# Predictions of a model fitted to DFT for materials that may not exist

[ML-r2SCAN meta-GGA] Sr4Sc6In3Ga2Pt5 (P6_3mc): reflectance (450 nm) = 45.1 %
[ML-r2SCAN meta-GGA] Al7ZnAs2 (I4/mmm): reflectance (450 nm) = 67.8 %
[ML-r2SCAN meta-GGA] La2Ag3 (Cmcm): reflectance (450 nm) = 46.8 %
[ML-r2SCAN meta-GGA] MgZrNi2 (R32): reflectance (450 nm) = 49.8 %
[ML-r2SCAN meta-GGA] Hf5Pb3Sb (P6_3/mcm): reflectance (450 nm) = 47.8 %
[ML-r2SCAN meta-GGA] Sr2IrCu3Ga4 (P-4m2): reflectance (450 nm) = 55.2 %
[ML-r2SCAN meta-GGA] Zr8Ti2Ba (C2/m): reflectance (450 nm) = 56.4 %
[ML-r2SCAN meta-GGA] Er2RhAl7 (P-4m2): reflectance (450 nm) = 57.6 %
[ML-r2SCAN meta-GGA] Sr2Pd3InSn4 (P-3m1): reflectance (450 nm) = 43.5 %
[ML-r2SCAN meta-GGA] AlGa3Sn2Au3 (P-6m2): reflectance (450 nm) = 75.9 %
[ML-r2SCAN meta-GGA] Mn8Be6Cu5RuAu (P1): reflectance (450 nm) = 52.5 %
[ML-r2SCAN meta-GGA] Co3NiPd4 (R3): reflectance (450 nm) = 64.1 %